Estimates for ideal, clean interfaces

Q: What does ML-r²SCAN+rVV10 give for Pm-3m ScAl3(100) on P21/c MoO2(010)?
A: The work of separation (WoS) is 2.6 J/m^2.

Task: estimate the ML-r²SCAN+rVV10 result for P63/mmc Mg(10-10) on Pnma GdGaO3(110) (remark: this method failed a lab check: work of separation).
Answer: work of separation (WoS) 1.5 J/m^2